ML estimates for real and hypothetical materials (not simulated directly):

ML-HSE06 run on Ba2OS [Pmmn] finished: estimated energy band gap = 3.17 eV
ML-HSE06 run on Eu(SeO₃)F [No. 62] finished: estimated energy band gap = 2.87 eV
ML-HSE06 run on ordered Mg₀.₅Zn₀.₅Se [No. 33] finished: estimated energy band gap = 3.13 eV
ML-HSE06+D3 run on CsCaGaTe3 [Cmcm] finished: estimated energy band gap = 1.20 eV
ML-HSE06 run on CeBiHf₆Si₈O₃₂ [No. 8] finished: estimated energy band gap = 1.79 eV
ML-HSE06 run on potassium thallium lanthanum bromide K₂TlLaBr₆ [No. 146] finished: estimated energy band gap = 4.85 eV
ML-DD-r²SCANH with spin-orbit coupling run on lead tin telluride Pb₄SnTe₅ [No. 166] finished: estimated energy band gap = 0.51 eV
ML-HSEsol run on Na₂As₄O₁₀(TeO₃) [No. 1] finished: estimated energy band gap = 4.10 eV
ML-HSE06 run on Zn7Pt(O2)8 [R-3] finished: estimated energy band gap = 3.32 eV
ML-HSE06 run on NbOF [No. 2] finished: estimated energy band gap = 0.52 eV
ML-HSE06 run on Mg2NbN3 [I-43m] finished: estimated energy band gap = 2.51 eV
ML-HSE06 run on P4O7F10 [Fdd2] finished: estimated energy band gap = 5.86 eV
ML-HSE06 run on KScP₂S₆ [No. 163] finished: estimated energy band gap = 3.51 eV
ML-HSE06 run on GeCl₂F₂ [No. 224] finished: estimated energy band gap = 5.64 eV
ML-HSE06 run on RbNa₂AsO₄ [No. 121] finished: estimated energy band gap = 5.40 eV
ML-evGW0 run on BeGeN2 [P42/m] finished: estimated energy band gap = 5.26 eV
ML-HSE06 run on C11H19ClNNbOSi [P-1] finished: estimated energy band gap = 3.74 eV
ML-HSE06+D3 run on RaAg2GeSe4 [I-42m] finished: estimated energy band gap = 0.99 eV
ML-HSEsol run on strontium magnesium sulfide Sr₂Mg₃S₅ [No. 143] finished: estimated energy band gap = 3.45 eV
ML-HSE06 run on La8Fe7SrO24 [P-1] finished: estimated energy band gap = 0.10 eV
ML-G0W0 with spin-orbit coupling run on KAgHfTe3 [P-1] finished: estimated energy band gap = 0.95 eV
ML-DD-r²SCANH with spin-orbit coupling run on CaPbBi2TiZr2O12 [I4mm] finished: estimated energy band gap = 2.74 eV
ML-HSE06 run on Pb16Hf15RuSe48 [I4mm] finished: estimated energy band gap = 0.99 eV
ML-HSE06 run on tungsten difluoride dioxide [No. 161] finished: estimated energy band gap = 4.93 eV
ML-HSE06 run on tantalum tungsten oxide Ta₂W₂O₁₁ [No. 5] finished: estimated energy band gap = 3.63 eV
ML-evGW0 run on BaMgB2O5 [P21/c] finished: estimated energy band gap = 8.20 eV
ML-DD-RSH-CAM with spin-orbit coupling run on Ca2ZnMoO6 [Fm-3m] finished: estimated energy band gap = 4.36 eV
ML-HSE06 run on C₃₀H₂₂N₈O₂ [No. 2] finished: estimated energy band gap = 2.64 eV
ML-HSE06 run on SiH12C7N3O5 [P-1] finished: estimated energy band gap = 4.38 eV
ML-HSE06 run on ordered Ca₃Sb₁.₅P₀.₅ [No. 14] finished: estimated energy band gap = 1.60 eV
ML-HSE06 run on barium bismuth oxide Ba₃Bi₂O₇ [No. 65] finished: estimated energy band gap = 0.00 eV
ML-GW (G0W0 from r²SCAN) run on Br2OF5 [C2/m] finished: estimated energy band gap = 3.96 eV